# Predictions of a model fitted to DFT for known or invented materials

## TaBi2 (space group P42/mnm)
ML-r²SCAN results
interband imaginary permittivity ε″ at 1.5 eV: 24.8